Properties predicted by machine learning for materials that may not exist (not calculations).

Pt6InBa8 (space group R-3); ML-r²SCAN; absorption cross section per unit volume of a small sphere in water from 400 to 700 nm: 19 μm²/μm³